Machine-learning estimates (not first-principles results):

According to ML-HSE06 hybrid DFT, As-site C (CAs) in As₂Te₃ in C2/m (remark: further charges may be stable) has a transition level above valence band (0/-1) of 0.14 eV.
According to ML-HSE06 hybrid DFT, BaMgSe2 in Cmcm has an estimated band gap of 2.75 eV.
According to ML-r²SCAN+rVV10, the (011̄8) surface of Er₂Ga₂S in R3̄m has a work function of 3.70 eV.
According to ML-HSE06 hybrid DFT, the (100) surface of YSbSe₃ in Pnma (from the bulk band edges) has an ionization potential of 5.68 eV.
According to ML-r2SCAN meta-GGA, the (101̄) surface of Ca₆Pd₃CrO₁₂ in P1̄ has an ionization potential of 3.65 eV.
At the ML-r2SCAN meta-GGA level, AgZn₂Al₃ in Cmc2₁ shows an estimated band gap of 0.00 eV.
According to ML-r²SCAN+rVV10, Tl(0001) on ZrN(001) (rock salt structure) (remark: this method failed a lab check) has a work of separation of 1.17 J/m².
According to ML-r²SCAN+U+rVV10, Cu₃(FeO₃)₂ in P1̄ has a bulk modulus of 139 GPa.